Estimates, from a fitted model

# ML-estimated mean atomic volume [Å³]; ML-estimated energy of formation [eV/atom]
orthorhombic V₂La₃H₂O₅ (Immm) 12.97 -2.6
GaCdY 22.0 -0.58
PH4NO2 9.50 -1.0
Zn(PF6)2 (P-4m2) 13.07 -2.7
Cu₂SrSO₆ 12.59 -1.8
KGdTe2O8 14.45 -1.9
LaRbNaNbO5 16.12 -2.9
Ce₂B₅Os₃ 13.03 -0.59
NiNdGe₂ 18.40 -0.77
GdB₀.₆Fe₂.₄O₆ 10.99 -2.4
NiCu₂Tl₂Ba₄O₁₀ 15.13 -1.8
rhombohedral TaCsBr₆ (R3̄) 34.0 -1.4
BiNb₇O₁₉ 12.65 -2.7
Na2Hg3S4 23.6 -0.59
RuNiPr₂O₆ 12.00 -2.5
La3CrSb5 27.3 -1.0
monoclinic Hf₃P (C2/c) 19.11 -0.9
K₃P₇ 27.8 -0.43
W₃Re₇ 14.99 0.02
Ca3Co2Si3O12 10.59 -2.9
CeMgPd4 17.46 -0.74
NiH₈C₂S₂Sb₆ 17.01 -0.01
Na₀.₇₁Ca₁.₄₃₅Mg₀.₆₁₅Al₄.₆₂Si₁.₁₆Fe₀.₂₆O₁₂ 12.62 -3.3
Mn₉Si₈Co₂H₈O₃₂ 10.62 -2.3
EuH₆Mg₆N₄ 11.33 -0.72
rhombohedral NiSiO₃ (R3̄) 9.12 -2.4
SiH₁₂C₄Pd₃ 9.68 -0.11
CdH8As4Cl2O2 (C2/c) 15.22 -0.49
LiH₄C₄SeO₆F₃ 11.14 -1.2
orthorhombic CeI₁.₆H₀.₄O₆F₂ (Pna2₁) 15.18 -1.8
InH₆CN₃F₄ 10.04 -1.1
RbH₂SeNO₃ 14.51 -1.0